{"compound": "(101) Zn2I3Cl3 surface", "space_group": "C2", "method": "ML-DFT (r2SCAN)", "E_vac − E_VBM [eV]": 6.5}
{"compound": "(10-14) aluminium orthoborate surface", "space_group": "R-3c", "method": "ML-r2SCAN+rVV10", "E_vac − E_VBM [eV]": 7.7}
{"compound": "(10-1) diarsenic tritelluride surface", "space_group": "P21/m", "method": "ML-DFT (r2SCAN)", "E_vac − E_VBM [eV]": 4.9}
{"compound": "Hf2SnO6", "space_group": "Pbcn", "system": "(311) surface", "method": "ML-r2SCAN+U", "E_vac − E_VBM [eV]": 6.9}
{"compound": "(11-20) calcium zinc oxysulfide surface", "space_group": "P3m1", "method": "ML-DFT (r2SCAN)", "E_vac − E_VBM [eV]": 5.1}
{"compound": "(001) CsSc3O5 surface", "space_group": "P21/m", "method": "ML-DFT (r2SCAN)", "E_vac − E_VBM [eV]": 3.1}
{"compound": "(0001) Li2Hf(BO3)2 surface", "space_group": "R-3m", "method": "ML-DFT (r2SCAN)", "E_vac − E_VBM [eV]": 5.6}
{"compound": "(10-10) Ca3SrSb2O9 surface", "space_group": "P63/m", "method": "ML-DFT (r2SCAN)", "E_vac − E_VBM [eV]": 5.5}
{"compound": "(110) Pb3Te4 surface", "space_group": "Pbam", "method": "ML-DFT (r2SCAN)", "E_vac − E_VBM [eV]": 4.7}
{"compound": "Ti3SiO8", "space_group": "Cmmm", "system": "(131) surface", "method": "ML-DFT (r2SCAN)", "E_vac − E_VBM [eV]": 7.6}
{"compound": "(111) BaCaAlNbO6 surface", "space_group": "P4/nmm", "method": "ML-DFT (r2SCAN)", "E_vac − E_VBM [eV]": 5.3}
{"compound": "(111) HfZrN2ClBr surface", "space_group": "P21/m", "method": "ML-DFT (r2SCAN)", "E_vac − E_VBM [eV]": 6.4}
{"compound": "(211) InVO3 surface", "space_group": "I212121", "method": "ML-DFT (r2SCAN)", "E_vac − E_VBM [eV]": 4.6}
{"compound": "La2Bi4O8Te", "space_group": "P42/mcm", "system": "(101) surface", "method": "ML-r2SCAN+rVV10", "E_vac − E_VBM [eV]": 4.3}
{"compound": "KMgPO4", "space_group": "P21", "system": "(100) surface", "method": "ML-DFT (r2SCAN)", "E_vac − E_VBM [eV]": 5.4}
{"compound": "Sr2AsCl", "space_group": "I41/amd", "system": "(110) surface", "method": "ML-DFT (r2SCAN)", "E_vac − E_VBM [eV]": 3.1}
{"compound": "(10-11) SrZn2P2 surface", "space_group": "P-3m1", "method": "ML-DFT (r2SCAN)", "E_vac − E_VBM [eV]": 3.8}
{"compound": "(001) tetragonal niobium oxide phosphate surface", "method": "ML-DFT (r2SCAN)", "E_vac − E_VBM [eV]": 9.3}
{"compound": "(001) FeGa2N3 surface", "space_group": "P-4m2", "method": "ML-DFT (r2SCAN)", "E_vac − E_VBM [eV]": 5.3}
{"compound": "EuAg2SnS4", "space_group": "I222", "system": "(110) surface", "method": "ML-r2SCAN+rVV10", "E_vac − E_VBM [eV]": 4.6}
{"compound": "TiFe3O5", "space_group": "Cmcm", "system": "(130) surface", "method": "ML-r2SCAN+U+rVV10", "E_vac − E_VBM [eV]": 3.9}
{"compound": "TiSnS3", "space_group": "Pnma", "system": "(001) surface", "method": "ML-r2SCAN+rVV10", "E_vac − E_VBM [eV]": 5.4}
{"compound": "(0001) CdGaPTe surface", "space_group": "R3m", "method": "ML-DFT (r2SCAN)", "E_vac − E_VBM [eV]": 4.9}
{"compound": "(011) K5Co8S10 surface", "space_group": "P1", "method": "ML-DFT (r2SCAN)", "E_vac − E_VBM [eV]": 3.8}